Neural-network predictions for known or invented materials (not calculations)

With ML-r2SCAN meta-GGA, we obtain for Sr6ZnAs2CN4 (P2/m, No. 10) a shear modulus of 24 GPa.
Calculations on VO2F (P1) with ML-r²SCAN+rVV10 yield a shear modulus of 34 GPa.
With ML-r2SCAN meta-GGA, we obtain for Br4Si3Ga (Pmmn, No. 59) a shear modulus of 9 GPa.
With ML-r²SCAN+rVV10, we obtain for KBe4P3 (P4/mmm, No. 123) a shear modulus of 42 GPa.
Calculations on Cu2MgSe2 (P-3m1) with ML-r²SCAN+rVV10 yield a shear modulus of 32 GPa.
Calculations on Lu3Zr2N5 (R-3m, No. 166) with ML-r2SCAN meta-GGA yield a shear modulus of 166 GPa.
Calculations on Pr2CuGa3 (P3m1, No. 156) with ML-r2SCAN meta-GGA yield a shear modulus of 44 GPa.
With ML-r2SCAN meta-GGA, we obtain for BaIrSnGe2 (I4mm) a shear modulus of 40 GPa.
Calculations on Ba4Cd3ZnHf8O24 (P-1, No. 2) with ML-r2SCAN meta-GGA yield a shear modulus of 60 GPa.
With ML-r2SCAN meta-GGA, we obtain for Co15IrNi56 (P-31m, No. 162) a shear modulus of 104 GPa.
Calculations on AcPd2Tl (Pmma) with ML-r2SCAN meta-GGA yield a shear modulus of 23 GPa.
Calculations on Ca2MnRuSe2O4 (I4/m) with ML-r2SCAN meta-GGA yield a shear modulus of 40 GPa.